{"formula": "orthorhombic P3V3Zn2", "sg": "No. 72", "xc": "ML-r2SCAN meta-GGA", "estimated band gap [eV]": 0.00}